Surrogate-model predictions

BaI₂(101) (Pnma) with an InGaN₂(010) (Pmc2₁) [wurtzite (10-10)] overlayer by ML-predicted r2SCAN+rVV10 → work of separation 0.78 J/m²
TaRu(101) (P4/mmm) with a BaAg₂(011) (Imma) overlayer by ML-predicted r2SCAN+rVV10 → work of separation 2.07 J/m²
TiAl(101) on Mo-ended SrMoO3(001) (cubic perovskite structure) by ML-predicted r2SCAN+rVV10 (remark: this method has passed no lab check, and failed one on pairs that react) → work of separation 3.07 J/m²
SrTa₂O₆(001) (Pnma) with a PbTe(110) (Fm3̄m) overlayer by ML-predicted r2SCAN+rVV10 → work of separation 0.57 J/m²
BaZnOS(110) (Cmcm) with a FeNi(100) (P4/mmm) overlayer by ML-predicted r2SCAN+rVV10 (remark: this method failed a lab check: work of separation) → work of separation 1.92 J/m²
Tl₂PtCl₆(100) (Fm3̄m) with a TiSe(101̄0) (P6₃/mmc) overlayer by ML-predicted r2SCAN+rVV10 (remark: this method failed a lab check: work of separation) → work of separation 0.46 J/m²
V₃Si(100) (Pm3̄n) with a CoGe(100) (C2/m) overlayer by ML-predicted r2SCAN+rVV10 → work of separation 3.95 J/m²
P-43m Cu3VSe4(110) on Pbca ZnAs(010) by ML-predicted r2SCAN+rVV10 → work of separation 0.86 J/m²